Estimates only: a machine-learned model predicted what each named method would give, and no value below is a calculation or measurement. Some random noise has been added.

When an interface between GdSi2 (ThSi2 type) and Si(110) containing Sb at a site normally held by Si (remark: an idealized interface) is treated with surrogate r2SCAN, the interface segregation energy (lowest-energy interface site minus semiconductor bulk site) is -1.1 eV.
For substitutional Al at the plane of contact between IrGe and Si(111) (remark: an idealized interface), the surrogate r2SCAN bulk-to-interface transfer energy (dopant energy at the best interface site minus that in the semiconductor) is about -0.96 eV.
Within surrogate r2SCAN, the segregation energy (negative when the best interface site is more stable than a site inside the semiconductor) for the W_i defect at the plane of contact between ZrGe2 and Ge(001) (remark: an idealized interface) comes to about -3.8 eV.
For the segregation energy (energy change on moving the dopant from inside the semiconductor to its most stable interface site) of an interface between Ir and Ge(001) containing B at an interstitial site (remark: an idealized interface), surrogate r2SCAN yields -3.24 eV.
[surrogate r2SCAN] The segregation energy (minimum dopant energy over interface sites minus its energy within the semiconductor) for the HfSi2/Ge(001) interface with substitutional Zn (remark: an idealized interface) is -1.1 eV.
Checked the surrogate r2SCAN dopant segregation energy (positive if the dopant prefers the semiconductor interior to every interface site) for a single Se atom replacing Si at an interface site in the NbNi3 (relaxed from COD 1522733)/Si(111) stack (remark: an idealized interface) and got about -1.72 eV.
Using surrogate r2SCAN, we find that the dopant segregation energy (best interface site relative to the semiconductor interior, negative if the interface is preferred) for a substitutional N atom in the interfacial region of Pd3P (relaxed from COD 1539070)/SiGe(001) (remark: an idealized interface) is -1.2 eV.
The predicted interface segregation energy (lowest-energy interface site minus semiconductor bulk site) for an interface between Hf3Si2 and Si(111) containing the F interstitial (remark: an idealized interface), using surrogate r2SCAN, is -0.99 eV.
For a system consisting of N occupying one Si site in the interfacial region of GdSi2/Si(110) (remark: an idealized interface), the surrogate r2SCAN segregation energy is -3.89 eV.
The surrogate r2SCAN dopant segregation energy for the EuSi2/Si(110) interface with one Ni atom in an interstitial position (remark: an idealized interface) is -2.32 eV.
The best-site segregation energy obtained with surrogate r2SCAN for Sb occupying one Si site at the Si(001) face beneath a layer of YPt2 (relaxed from COD 2310882) (remark: an idealized interface) is -1.4 eV.
[surrogate r2SCAN] The dopant segregation energy for the B_i defect in the interfacial region of Zn (hcp)/Si(111) (remark: an idealized interface) is about -2.3 eV.
Next is V3Rh on SiGe(001) with an extra Au atom between lattice sites at the interface (remark: an idealized interface), where surrogate r2SCAN puts the dopant segregation energy (best interface site relative to the semiconductor interior, negative if the interface is preferred) at -3.1 eV.
The surrogate r2SCAN functional places the interface segregation energy (lowest-energy interface site minus semiconductor bulk site) for ZrC (rock salt) on Si(111) with the Na interstitial at the interface (remark: an idealized interface) at -0.5 eV.
For the LaZn5 (relaxed from COD 2233312)/Ge(001) interface with the Ta_i defect (remark: an idealized interface), we find the surrogate r2SCAN segregation energy (minimum dopant energy over interface sites minus its energy within the semiconductor) to be about -2.5 eV.
The short answer is that the surrogate r2SCAN interfacial segregation energy (energy at the preferred interface site, taking the semiconductor interior as zero) for substitutional Bi where Nb3Ga (relaxed from COD 1522559) meets Si(111) (remark: an idealized interface) is about -1.0 eV.
For the segregation energy per atom (most stable interface position minus a position inside the semiconductor) for a single Mn interstitial sitting between the TiSi film and the Ge(111) surface (remark: an idealized interface), the surrogate r2SCAN value is -2.7 eV.
Using surrogate r2SCAN, we find that the segregation energy (best interface site versus semiconductor bulk, negative values favour pile-up) for one Be atom in place of a host Ge atom at an interface site in the Lu3Si5/Ge(110) stack (remark: an idealized interface) is -0.83 eV.
